Estimates, from a fitted model

Table. ML-estimated energy gap [eV].
Cs0.95K0.05InBr4O12, 4.80
SrSc0.8Cr0.2CuS3, 1.87
Zn0.5Ga0.5O, 3.37
Hf0.72Ti1.28O4, 3.41
Al2SiGeS6, 2.98
SnRh2S5, 1.01
CGe0.94N2Pt0.06, 3.16
As0.87GaSb0.13, 1.07